an ML model of a learned potential predicts that amorphous Y0.54Si0.29La0.17O1.32N0.22 has a dens. of 4.79 g/cc.
an ML model of a learned potential predicts that amorphous As41Se59 (at.%) has a dens. of 4.24 g/cc.
an ML model of a learned potential predicts that amorphous Ga0.92La0.08O1.04N0.31 has a dens. of 4.61 g/cc.
an ML model of a learned potential predicts that amorphous Y2O3–La2O3–SiO2 (31.7 mol% Y2O3, 27 mol% La2O3, 41.3 mol% SiO2) has a dens. of 5.00 g/cc.
an ML model of a learned potential predicts that amorphous Ga24Te18Se58 (at.%) has a dens. of 4.76 g/cc.
an ML model of a learned potential predicts that amorphous Si65Sr24Y11 oxynitride with 5% N has a dens. of 3.22 g/cc.
an ML model of a learned potential predicts that amorphous Al0.54Si0.46O0.86N0.58 has a dens. of 2.85 g/cc.
an ML model of a learned potential gives amorphous S98Ti2 oxynitride with 7% N a dens. of 2.95 g/cc.